A fitted model's guesses for possibly hypothetical materials:

Q: What does ML-r2SCAN with HSE06's shift give for amorphous tellurium titanium oxide (Ti/(Te+Ti) = 0.48) (remark: a learned potential made the glass; this method failed a lab check)?
A: The estimated Tauc gap is 3.61 eV.

Task: estimate the ML-r2SCAN+U result for monoclinic Fe5Sn5OF19 (P2/m, No. 10).
Answer: estimated band gap 1.25 eV

Q: What does ML-r2SCAN, quasi-harmonic to first order give for hexagonal Ag4GaC3 (P63/mmc, No. 194)?
A: The mean linear thermal expansion at 300 K by r2SCAN is 16.2 10⁻⁶/K.

Task: estimate the ML-r2SCAN meta-GGA result for SrV on amorphous ZrO2 with 4.5 O/nm² between them (remark: a learned potential made the glass).
Answer: unrelaxed work of separation 3.24 J/m²

Q: What does ML-r2SCAN meta-GGA give for a crystalline NbAlC2/Al2O3 gate stack (remark: a learned potential made the glass)?
A: The unrelaxed work of separation is 2.40 J/m².

Q: What does ML-r2SCAN+U+rVV10 give for tetragonal Cs2CuHgCl6 (I4/mmm, No. 139)?
A: The hole mass is 1.28 m_e.

Q: What does ML-HSE06 with spin–orbit coupling give for GaAs/GaN on GaN(0001) (remark: this method failed a lab check)?
A: The electron barrier from the first layer into the second is 0.13 eV.

Task: estimate the ML-r2SCANh result for tetragonal Ag2InBTe4 (I-4, No. 82).
Answer: electronic permittivity 9.0